Task: estimate the ML-r2SCAN+U and HSE06 result for InFe(SO4)F·2H2O (P21/m).
Answer: low-frequency dielectric constant 7.6

Q: What does ML-r²SCAN give for CaZrO3 (Imma)?
A: The low-frequency dielectric constant is 52.1.

Task: estimate the ML-r²SCAN result for RbLuF4 (Cmcm).
Answer: low-frequency dielectric constant 6.45

Task: estimate the ML-r²SCAN result for InZr3N5 (P-1).
Answer: low-frequency dielectric constant 48.2

Task: estimate the ML-HSE06 result for GeBSe2 (Pna21).
Answer: low-frequency dielectric constant 11.7

Q: What does ML-r²SCAN give for NaEuGa3Te2AsS5 (Ama2)?
A: The low-frequency dielectric constant is 12.0.

Task: estimate the ML-r2SCANh result for K2Ba2Cu3W2O13 (Pm).
Answer: low-frequency dielectric constant 27.6

Q: What does ML-r2SCANh give for Eu(ClO3)2 (Fdd2)?
A: The low-frequency dielectric constant is 6.8.

Task: estimate the ML-r²SCAN result for Li2C2O4N8·3H2O (C2).
Answer: low-frequency dielectric constant 5.05

Task: estimate the ML-r²SCAN result for Fe2As3O6Cl (P2_1/m).
Answer: low-frequency dielectric constant 8.6

Q: What does ML-r²SCAN give for Ca2NiGe2OS6 (P-42_1m)?
A: The low-frequency dielectric constant is 10.2.

Task: estimate the ML-r²SCAN result for AuScO2 (P6_3/mmc).
Answer: low-frequency dielectric constant 13.8

Task: estimate the ML-r²SCAN result for Sr3GeAs2P8 (P2_1/c).
Answer: low-frequency dielectric constant 13.7

Q: What does ML-r2SCAN+U and HSE06 give for InSnVO6 (P4_2nm)?
A: The low-frequency dielectric constant is 44.0.

Q: What does ML-PBEsol+U give for Ba8Ti6O19(O2) (P2_12_12_1)?
A: The low-frequency dielectric constant is 35.1.

Task: estimate the ML-r2SCAN and r2SCAN+rVV10 result for AgAu5Se4S4 (P-42m).
Answer: low-frequency dielectric constant 10.5